Estimated by a model fitted to DFT

estimated HSE run on beta-Ga2O3, defect pair of As on the Ga site and Sn on the Ga site (As_Ga–Sn_Ga) finished: pairing energy (positive = bound) for As_Ga^{0} + Sn_Ga^{+1} → (As_Ga–Sn_Ga)^{+1} = 0.05 eV
ML-estimated HSE run on AlN, defect pair of As on the N site and Zr on the Al site (As_N–Zr_Al) finished: pairing energy (positive = bound) for n-type limit, EF = Ec = 0.69 eV
ML-HSE run on ZrHfO4 (space group #7), defect pair of Be on the Zr site and F in an interstitial position (Be_Zr–F_i), long-range-ordered alloy finished: pairing energy (positive = bound) for n-type limit, EF = Ec = 0.23 eV
surrogate HSE run on monoclinic HfO2 (space group #14), defect pair of Si on the Hf site and Li in an interstitial position (Si_Hf–Li_i) finished: pairing energy (positive = bound) for Fermi level at the host's own trapped hole's level = 0.3 eV
estimated HSE run on rhombohedral AlLaO3 (space group #167), defect pair of Cd on the La site and Sr on the Al site (Cd_La–Sr_Al) finished: pairing energy (positive = bound) for Cd_La^{0} + Sr_Al^{+1} → (Cd_La–Sr_Al)^{+1} = 1.16 eV
ML-estimated HSE run on wurtzite ZnO (space group P63mc), Al on Zn's site next to Sb on Zn's site finished: pairing energy (positive = bound) for p-type limit, EF = Ev = -1.27 eV
ML-predicted HSE run on 4H-SiC (space group P63mc), B on Si's site next to Mg on Si's site finished: pairing energy (positive = bound) for B_Si^{-1} + Mg_Si^{0} → (B_Si–Mg_Si)^{-1} = 0.49 eV
surrogate HSE run on ZnGaInO4 (space group #10), defect pair of Li on the Zn site and P on the Zn site (Li_Zn–P_Zn), long-range-ordered alloy finished: pairing energy (positive = bound) for EF = Ev + Eg/2 = 1.26 eV
surrogate HSE run on zinc-blende GaAs (space group F-43m), Cd on Ga's site next to La on Ga's site finished: pairing energy (positive = bound) for EF = Ev + Eg/2 = -0.02 eV
ML-predicted HSE run on monoclinic ZrO2, defect pair of Al on the Zr site and S on the O site (Al_Zr–S_O) finished: pairing energy (positive = bound) for Al_Zr^{-1} + S_O^{0} → (Al_Zr–S_O)^{-1} = 1.24 eV
surrogate HSE run on Si, defect pair of a substitutional Ag impurity and a substitutional S impurity (Ag_Si–S_Si) finished: pairing energy (positive = bound) for n-type limit, EF = Ec = 2.25 eV
ML-HSE run on GaN, defect pair of P on the N site and Te on the N site (P_N–Te_N) finished: pairing energy (positive = bound) for P_N^{+1} + Te_N^{+2} → (P_N–Te_N)^{+3} = 0.67 eV
surrogate HSE run on θ-Al2O3 (space group #12), defect pair of P on the Al site and Si on the Al site (P_Al–Si_Al) finished: pairing energy (positive = bound) for p-type limit, EF = Ev = -0.93 eV
ML-HSE run on C (space group #227), defect pair of a substitutional Sn impurity and Li in an interstitial position (Sn_C–Li_i) finished: pairing energy (positive = bound) for Sn_C^{0} + Li_i^{+1} → (Sn_C–Li_i)^{+1} = 0.67 eV
estimated HSE run on AlAs, defect pair of Mg on the Al site and P on the Al site (Mg_Al–P_Al) finished: pairing energy (positive = bound) for Mg_Al^{-1} + P_Al^{0} → (Mg_Al–P_Al)^{-1} = 0.2 eV
surrogate HSE run on hexagonal La2O3 (space group #164), defect pair of Ag on the La site and Hf on the La site (Ag_La–Hf_La) finished: pairing energy (positive = bound) for neutral defects = 4.22 eV
surrogate HSE run on wurtzite BeO (space group #186), defect pair of Hf on the Be site and H in an interstitial position (Hf_Be–H_i) finished: pairing energy (positive = bound) for EF = Ev + Eg/2 = 1.88 eV
ML-estimated HSE run on MgO, defect pair of Mn in an interstitial position and N in an interstitial position (Mn_i–N_i) finished: pairing energy (positive = bound) for Mn_i^{+2} + N_i^{+1} → (Mn_i–N_i)^{+3} = 0.63 eV
surrogate HSE run on Ge, defect pair of Li in an interstitial position and O in an interstitial position (Li_i–O_i) finished: pairing energy (positive = bound) for EF = Ev + Eg/2 = 0.38 eV
ML-predicted HSE run on bixbyite In2O3, defect pair of Ti on the In site and Li in an interstitial position (Ti_In–Li_i) finished: pairing energy (positive = bound) for Ti_In^{+1} + Li_i^{+1} → (Ti_In–Li_i)^{+2} = -0.24 eV
ML-HSE run on cubic Sc2O3 (space group Ia-3), W on Sc's site next to interstitial C finished: pairing energy (positive = bound) for W_Sc^{+1} + C_i^{+1} → (W_Sc–C_i)^{+2} = 0.99 eV
estimated HSE run on ZnTe (space group F-43m), Nb on Zn's site next to interstitial H finished: pairing energy (positive = bound) for Nb_Zn^{+1} + H_i^{+1} → (Nb_Zn–H_i)^{+2} = -0.12 eV
ML-estimated HSE run on rutile GeO2, defect pair of Al on the Ge site and Ni on the Ge site (Al_Ge–Ni_Ge) finished: pairing energy (positive = bound) for EF = Ev + Eg/2 = -0.35 eV
surrogate HSE run on alpha-quartz SiO2 (space group #154), defect pair of Cd on the Si site and I on the O site (Cd_Si–I_O) finished: pairing energy (positive = bound) for Cd_Si^{-2} + I_O^{+1} → (Cd_Si–I_O)^{-1} = 3.14 eV
ML-estimated HSE run on 2H-MoS2 (space group #194), defect pair of Be on the Mo site and Cl in an interstitial position (Be_Mo–Cl_i) finished: pairing energy (positive = bound) for n-type limit, EF = Ec = 1.36 eV
ML-estimated HSE run on Cu2O (space group #224), defect pair of C in an interstitial position and N in an interstitial position (C_i–N_i) finished: pairing energy (positive = bound) for C_i^{0} + N_i^{0} → (C_i–N_i)^{0} = 2.21 eV
ML-estimated HSE run on rutile SnO2, defect pair of Hf on the Sn site and S on the O site (Hf_Sn–S_O) finished: pairing energy (positive = bound) for Hf_Sn^{0} + S_O^{+4} → (Hf_Sn–S_O)^{+4} = 0.53 eV
estimated HSE run on beta-Si3N4 (space group #176), defect pair of Sb on the Si site and Ti on the Si site (Sb_Si–Ti_Si) finished: pairing energy (positive = bound) for n-type limit, EF = Ec = -1.14 eV